All results below come from a machine-learned surrogate that estimates what the named method would give; none is a calculation or measurement. Some random noise has been added.

The table lists the estimated HSE06 association energy (neutral pair from neutral constituents, > 0 is attractive) for Mn in an interstitial position paired with vanadium in an interstitial position in germanium as 2.3 eV.
Estimated HSE06 | As substituting for Si paired with Ba substituting for Si in zinc-blende Si0.5Ge0.5 (F-43m, #216, ordered alloy phase) | binding energy (positive if they attract) (between neutral defects) | about 1.17 eV
Modelling oxygen incorporated on the silicon sublattice complexed with antimony incorporated on the silicon sublattice in zinc-blende Si₀.₅Ge₀.₅ (ordered arrangement of the alloy atoms) with estimated HSE06, one finds that the binding energy (positive if they attract) (between neutral defects) is about 0.6 eV.
As for Co on Si's site next to interstitial vanadium in zinc-blende SiGe (F-43m, an ordered alloy), the E_bind (neutral pair from neutral constituents, positive if bound) with estimated HSE06 comes out at about 2.6 eV.
The estimated HSE06 E$_{bind}$ for neutral pair from neutral constituents (positive means attraction) for Cl on Ge's site next to Ni on Ge's site in diamond-cubic Ge (Fd-3m) is 1.34 eV.
For the Fe-O pair (Fe<sub>Ge</sub>–O<sub>Ge</sub>) in diamond-cubic germanium, estimated HSE06 gives the binding energy of the complex (neutral pair from neutral constituents, isolated defects minus complex) as 1.79 eV.
When a complex of an As dopant on a Ge site and a Ba dopant on a Ge site (AsGe–BaGe) in zincblende Si₀.₅Ge₀.₅ (F4̄3m, ordered alloy) is treated with estimated HSE06, the pair binding energy (> 0 is attractive) for neutral pair from neutral constituents is 1.3 eV.
The pairing energy (neutral pair from neutral constituents, energy released on pairing) that estimated HSE06 assigns to the zirconium–cadmium complex (ZrGe–CdSi) in zinc-blende SiGe (chemically ordered alloy) is about 0.6 eV.
The estimated HSE06 result for the sequential binding energy (energy with which the preformed neutral cluster holds one further neutral interstitial) of the defect in silicon-I made by adding the Ru_i defect to a vacant site bordered by four Ge in substitutional positions is about 3.7 eV.
The table lists the estimated HSE06 pairing energy for neutral defects (> 0 is attractive) for Cu on Ge's site next to interstitial B in diamond-cubic Ge (Fd-3m) as 2.8 eV.
For the attachment energy (one extra neutral interstitial joining a neutral cluster, positive if bound) for one S atom in an interstitial position held at the dopant-decorated vacancy SV in diamond cubic silicon, the estimated HSE06 value is 5.4 eV.
System: the Ge3MgV complex in diamond cubic Si (Fd-3m, No. 227) (remark: all defects neutral); functional: estimated HSE06; overall binding energy: 4.1 eV.
